Output of a DFT surrogate for real and hypothetical materials (not first-principles results)

We ran ML-DFT (r2SCAN) on Ti10Mn11Al14Fe3 in No. 3 and found that its estimated VBM–CBM gap is 0.00 eV. We ran ML-r2SCAN+rVV10 on Ni2HfPuS6 in R-3m and found that its estimated VBM–CBM gap is 0.00 eV.